Properties predicted by machine learning for materials that may not exist (not first-principles results)

formula, symmetry, system, functional, result
triclinic Zn3Ag2SiAs4, P-1, (010) surface plane, an ML model of the study of adsorption in HSE06 (starting from r²SCAN's structures), E_ads of NH3 (HSE06) -0.74 eV
tetragonal La2Ni4InSb3 (lanthanum nickel indium antimonide), P-4m2, (100) surface plane, an ML model of the study of adsorption in HSE06+D4 (starting from r²SCAN's structures), energy of adsorption of nitrogen from D4-corrected HSE06 -0.77 eV
hexagonal ordered Ge1.5Sn0.5H, P-6m2, (10-10) surface plane, ML-RPBE, DFT (RPBE) adsorption energy for H* 0.01 eV
cubic intermetallic Co4CuGa3, Im-3m, (110) surface plane, an ML model of the study of adsorption in HSE06+D4 (starting from r²SCAN's structures), energy of adsorption of hydrogen from D4-corrected HSE06 -0.85 eV
rhombohedral intermetallic Pd2Cu7, R-3m, (0001) surface plane, ML-r2SCAN, r2SCAN-calculated oxygen adsorption energy ΔE_O 0.97 eV
KNaZnO2, C2/c, (20-1) surface, ML-RPBE, OOH adsorption energy (RPBE) 3.56 eV
monoclinic Ca2Mn3O8 (calcium manganese oxide), C2/m, (100) surface plane, ML-RPBE, DFT (RPBE) adsorption energy for H* 0.01 eV
tetragonal intermetallic Pd4Au3Mn, I4/mmm, (114) surface plane, ML-RPBE, DFT (RPBE) adsorption energy for Cl* -0.61 eV
hexagonal Y3Sc4Rh6B8 (yttrium scandium rhodium boride), P6/mmm, (21-32) surface plane, an ML model of the study of adsorption in HSE06 (starting from r²SCAN's structures), E_ads of NH3 (HSE06) -1.23 eV
AuN4, Pmna, (010) surface, ML-r2SCAN, r2SCAN-calculated oxygen adsorption energy ΔE_O 2.30 eV
Mg2NiGeIr6, Fddd, (111) surface, ML-RPBE, OOH adsorption energy (RPBE) 2.88 eV
hexagonal intermetallic Sr2Pb, P-62m, (10-10) surface plane, an ML model of the study of adsorption in HSE06 (starting from r²SCAN's structures), carbon adsorption energy calculated with the HSE06 hybrid functional 3.63 eV
triclinic ordered IrGe0.125Si0.875, P-1, (1-11) surface plane, ML-RPBE, DFT (RPBE) adsorption energy for S* -1.00 eV
monoclinic La2CuS4 (lanthanum copper sulfide), P2_1/c, (100) surface plane, ML-RPBE, DFT (RPBE) adsorption energy for H* 0.61 eV
orthorhombic Ti3NiP3 (titanium nickel phosphide), Pnma, (001) surface plane, ML-RPBE, OH adsorption energy (RPBE) -0.74 eV
tetragonal intermetallic Zr13Ti3VTc2, I4/m, (100) surface plane, an ML model of the study of adsorption in HSE06 (starting from r²SCAN's structures), E_ads of OH (HSE06) -2.41 eV